{"compound": "single-layer PtS2/Zn(10-10)", "method": "ML-r2SCAN+rVV10 with HSE06 band edges", "remark": "this method failed a lab check", "electron barrier [eV]": 0.8}
{"compound": "single-layer GaTe/Sb(01-12)", "method": "ML-r2SCAN+rVV10 with HSE06 band edges", "remark": "this method failed a lab check", "electron barrier [eV]": 0.6}
{"compound": "single-layer phosphorene/Rh(111)", "method": "ML-r2SCAN+rVV10 with HSE06 band edges", "remark": "this method failed a lab check", "electron barrier [eV]": 0.5}
{"compound": "single-layer α-In2Se3 (tetrahedral In down)/TiC(100)", "method": "ML-r2SCAN+rVV10 with HSE06 band edges", "remark": "this method failed a lab check", "electron barrier [eV]": 0.6}
{"compound": "monolayer PdSe2 on Ni(111)", "method": "ML-r2SCAN+rVV10 with HSE06 band edges", "remark": "this method failed a lab check", "electron barrier [eV]": 1.0}
{"compound": "single-layer WSi2N4/CoSi2(110)", "method": "ML-r2SCAN+rVV10 with HSE06 band edges", "remark": "this method failed a lab check", "electron barrier [eV]": 1.8}
{"compound": "single-layer ZrSe3/NbS2", "method": "ML-r2SCAN+rVV10 with HSE06 band edges", "remark": "this method failed a lab check", "electron barrier [eV]": 1.1}
{"compound": "single-layer antimonene/Pb(100)", "method": "ML-r2SCAN+rVV10 with HSE06 band edges", "remark": "this method failed a lab check", "electron barrier [eV]": 0.7}
{"compound": "single-layer PtTe2/As(0001)", "method": "ML-r2SCAN+rVV10 with HSE06 band edges", "remark": "this method failed a lab check", "electron barrier [eV]": 0.4}
{"compound": "single-layer arsenene/HfN(100)", "method": "ML-r2SCAN+rVV10 with HSE06 band edges", "remark": "this method failed a lab check", "electron barrier [eV]": 0.4}
{"compound": "single-layer antimonene/ZrN(100)", "method": "ML-r2SCAN+rVV10 with HSE06 band edges", "remark": "this method failed a lab check", "electron barrier [eV]": 0.5}
{"compound": "single-layer GaS/Tl(10-10)", "method": "ML-r2SCAN+rVV10 with HSE06 band edges", "remark": "this method failed a lab check", "electron barrier [eV]": 0.4}
{"compound": "monolayer TiS3 on Nb2CS2", "method": "ML-r2SCAN+rVV10 with HSE06 band edges", "remark": "this method failed a lab check", "electron barrier [eV]": 0.8}
{"compound": "single-layer BiOBr/HfTe2", "method": "ML-r2SCAN+rVV10 with HSE06 band edges", "remark": "this method failed a lab check", "electron barrier [eV]": 0.0}
{"compound": "monolayer PtTe2 on Pb(100)", "method": "ML-r2SCAN+rVV10 with HSE06 band edges", "remark": "this method failed a lab check", "electron barrier [eV]": 0.7}
{"compound": "single-layer antimonene/Zn(10-10)", "method": "ML-r2SCAN+rVV10 with HSE06 band edges", "remark": "this method failed a lab check", "electron barrier [eV]": 0.8}